Please note that all values here are machine-learned estimates of the indicated method's results, not actual calculations or measurements. Some random noise has been added.

As for a single Fe atom replacing Si directly beside the Te-on-Si substitution in silicon, the defect-pair binding energy (all species neutral, positive for attraction) with surrogate HSE06 comes out at 2.45 eV.
Based on surrogate HSE06, the neutral-pair binding energy (positive when the pair is more stable than its separate neutral parts) for one Pd atom in an interstitial position and a single Zn interstitial in adjacent positions in the germanium lattice is estimated at 1.37 eV.
Density functional theory with surrogate HSE06 puts the interstitial-to-cluster binding energy for a monovacancy with four P substituted in its first shell in Ge with O at an interstitial site attached (remark: all defects neutral) at about 1.05 eV.
The surrogate HSE06 functional places the incremental interstitial binding energy for a vacancy with one C on neighbouring lattice sites in Ge with interstitial H attached (remark: all defects neutral) at 3.01 eV.
System: S occupying one Si site adjacent to substitutional Mg in silicon; functional: surrogate HSE06; binding energy (cost of moving the two defects far apart, all species neutral): about 2.4 eV.
Property: total association energy (energy released when the vacancy and all dopants come together, all species neutral); system: the dopant-decorated vacancy N2AsV in germanium; surrogate HSE06 value: 4.6 eV.
For the first-neighbour pair formed by an interstitial vanadium atom and N substituting for Si in Si, the pair binding energy (neutral charge states, negative if unbound) at the surrogate HSE06 level of theory is 2.33 eV.
The surrogate HSE06 number for the trap binding energy (last interstitial only, all species neutral, positive if trapped) of silicon containing the Mo interstitial attached to a vacancy whose nearest neighbours include four S is about 0.5 eV.
Property: pair dissociation energy (energy needed to split the neutral pair into isolated neutral defects); system: Na occupying one Ge site adjacent to a single Y atom replacing Ge in SiGe, ordered as zinc blende (the real alloy is random); surrogate HSE06 value: 3.1 eV.
Based on surrogate HSE06, the neutral-interstitial binding energy for a single Mn interstitial bound to a dopant-vacancy complex of composition B3V in Ge (Fd-3m) is estimated at about 4.1 eV.
Surrogate HSE06 puts the defect binding energy (pair and separate parts all uncharged, positive means bound) for the nearest-neighbour pair of Ag at an interstitial site and one Zr atom in place of a host Si atom in Si (Fd-3m) at 2.2 eV.
Note that the surrogate HSE06 binding energy of the added interstitial for silicon containing the H_i defect attached to a vacant site bordered by three B in substitutional positions (remark: all defects neutral) is 2.6 eV.
With exchange and correlation described by surrogate HSE06, the binding energy (energy released when two neutral defects form a neutral pair) for the Na_Si substitutional defect in the first coordination shell of an extra S atom between lattice sites in SiGe, ordered as zinc blende (the real alloy is random) is 2.7 eV.
The predicted overall binding energy for the vacancy-centred Bi4V cluster in Ge (Fd-3m) (remark: all defects neutral), using surrogate HSE06, is 6.4 eV.
Here the defect-defect binding energy for a single Ca atom replacing Ge and a single Cr atom replacing Si side by side in SiGe, ordered as zinc blende (the real alloy is random) (remark: all defects neutral) is given by surrogate HSE06 as 1.9 eV.
Surrogate HSE06 predicts the defect-defect binding energy for a defect pair in SiGe (F-43m) with one Pd atom in an interstitial position next to the Fe interstitial (remark: all defects neutral) to be 0.8 eV.
Density functional theory with surrogate HSE06 puts the vacancy-dopant cluster binding energy (amount by which the neutral cluster lies below all its isolated neutral parts) for a dopant-vacancy complex of composition Sn2Mg2V in germanium at 3.86 eV.
